# Approximate values from a learned model for materials that may not exist

ML-r²SCAN run on amorphous Ni51Hf26Ta23 (remark: a learned potential made the glass) finished: volumetric mass density = 13.06 g/cc
ML-r2SCAN+rVV10 run on amorphous Ge24S66Se10 (remark: a learned potential made the glass) finished: volumetric mass density = 2.70 g/cc
ML-r2SCAN+rVV10 run on amorphous Fe55Al45 oxide (remark: a learned potential made the glass) finished: volumetric mass density = 4.24 g/cc
ML-r2SCAN+rVV10 run on amorphous 71.6SiO2–23.2BaO–5.3Al2O3 (mol%) (remark: a learned potential made the glass) finished: volumetric mass density = 3.19 g/cc
ML-r²SCAN run on amorphous Fe80B14Ta6 (remark: a learned potential made the glass) finished: volumetric mass density = 8.36 g/cc
ML-r2SCAN+rVV10 run on amorphous W44Te28Sn28 (remark: a learned potential made the glass) finished: volumetric mass density = 10.22 g/cc
ML-r2SCAN+rVV10 run on amorphous Y50As11Te39 (remark: a learned potential made the glass) finished: volumetric mass density = 5.43 g/cc
ML-r²SCAN run on amorphous Fe66B23Co11 (remark: a learned potential made the glass) finished: volumetric mass density = 7.43 g/cc
ML-r2SCAN+rVV10 run on amorphous Ti64P24Nb8Ba4 oxide (remark: a learned potential made the glass) finished: volumetric mass density = 3.62 g/cc
ML-r2SCAN+rVV10 run on amorphous Ge43Zn26Sn17Ga14 oxide (remark: a learned potential made the glass) finished: volumetric mass density = 5.15 g/cc
ML-r²SCAN run on amorphous Ti85Ta6Si5P4 (remark: a learned potential made the glass) finished: volumetric mass density = 5.33 g/cc
ML-r2SCAN+rVV10 run on amorphous Ge31Te59Se10 (remark: a learned potential made the glass) finished: volumetric mass density = 5.25 g/cc
ML-r²SCAN run on amorphous Y60Co35Ni5 (remark: a learned potential made the glass) finished: volumetric mass density = 5.44 g/cc
ML-r2SCAN+rVV10 run on amorphous 71.8ZrO2–28.2Bi2O3 (mol%) (remark: a learned potential made the glass) finished: volumetric mass density = 6.92 g/cc
ML-r²SCAN run on amorphous Fe74Si10Ta6Ti10 (remark: a learned potential made the glass) finished: volumetric mass density = 7.81 g/cc
ML-r2SCAN+rVV10 run on amorphous Cr64Y36 oxide (remark: a learned potential made the glass) finished: volumetric mass density = 4.68 g/cc